Estimated by a model fitted to DFT

Task: estimate the estimated r2SCAN+rVV10 result for monoclinic Pt₃Si(110) with a cubic Rh₂P(100) overlayer.
Answer: work of separation W_sep 4.07 J/m^2

Task: estimate the estimated r2SCAN+rVV10 result for cubic Ca₃BiN(110) with a monoclinic SrBi₂O₄(100) overlayer.
Answer: work of separation W_sep 0.58 J/m^2

Q: What does estimated r2SCAN+rVV10 give for monoclinic Ca₃WO₆(10-1) with a rhombohedral Pd₂₀Te₇(01-12) overlayer (remark: this method failed a lab check: work of separation)?
A: The work of separation W_sep is 0.96 J/m^2.

Task: estimate the estimated r2SCAN+rVV10 result for cubic RhSi(100) with a hexagonal Pt₂Ge(10-11) overlayer.
Answer: work of separation W_sep 2.87 J/m^2